# Predictions of a model fitted to DFT for real and hypothetical materials

crystal	space group	functional	result
B$_3$AsO$_6$	P4/mnc	ML-r2SCAN	optical dielectric constant calculated with r2SCAN 2.93
NbV$_7$O$_8$	C2/m	ML-r²SCAN+U and HSE06	high-frequency dielectric constant ε$_∞$ 8.1
Cs$_3$DyCl$_6$	P2$_1$/c	ML-r²SCAN and r²SCAN+rVV10	high-frequency dielectric constant ε$_∞$ 2.59
LaBi$_7$Sc$_8$O$_{24}$	R3	ML-HSE06	high-frequency dielectric constant ε$_∞$ 4.91
Ca$_2$InBi$_3$S$_8$	R-3m	ML-r2SCAN	optical dielectric constant calculated with r2SCAN 7.24
MgSi(PO4)2	C2/m	ML-HSE06	high-frequency dielectric constant ε$_∞$ 2.68
Ba$_2$BN$_2$I	P2$_1$/m	ML-r2SCAN	high-frequency dielectric constant ε$_∞$ 3.74
C13H6O4S5	Cm	ML-r²SCAN and r²SCAN+rVV10	high-frequency dielectric constant ε$_∞$ 3.66
GeS$_2$F$_{12}$	P2$_1$/c	ML-HSE06	high-frequency dielectric constant ε$_∞$ 2.01
H$_3$C$_4$IN$_4$O$_4$	P-1	ML-HSE06	high-frequency dielectric constant ε$_∞$ 3.09
TlNdSe$_2$	R-3m	ML-HSE06	high-frequency dielectric constant ε$_∞$ 7.25
Ca$_2$BeZnC$_4$O$_{12}$	R-3	ML-r2SCAN	optical dielectric constant calculated with r2SCAN 2.80
C14H28N2O8	P-1	ML-r2SCAN	optical dielectric constant calculated with r2SCAN 2.44
CaTiO$_3$ (calcium titanium oxide)	Pm-3m	ML-r2SCAN	high-frequency dielectric constant ε$_∞$ 5.63
Cd2In2O5	R3m	ML-r2SCAN	high-frequency dielectric constant ε$_∞$ 5.05
Ra$_2$BaWO$_6$	Cc	ML-HSE06	high-frequency dielectric constant ε$_∞$ 3.95
Ca$_2$NiMoO$_6$	P2$_1$/c	ML-HSE06	high-frequency dielectric constant ε$_∞$ 4.85
NaGaSi$_2$Se$_6$	Cc	ML-HSEsol	high-frequency dielectric constant ε$_∞$ 5.07
Sc$_4$In$_2$Mo$_2$O$_{15}$	I4mm	ML-r2SCAN	optical dielectric constant calculated with r2SCAN 4.67
CaBeSe2	Cm	ML-HSE06	high-frequency dielectric constant ε$_∞$ 5.11
Zn2TeO5	C2/c	ML-r2SCAN	high-frequency dielectric constant ε$_∞$ 4.14
Sn$_2$VO$_6$	P4$_2$/mnm	ML-HSE06	high-frequency dielectric constant ε$_∞$ 4.86
HfIn$_2$TeO$_8$	Cmmm	ML-r²SCAN+U and HSE06	high-frequency dielectric constant ε$_∞$ 3.98
RaSrSe$_2$	R-3m	ML-r2SCAN	optical dielectric constant calculated with r2SCAN 4.69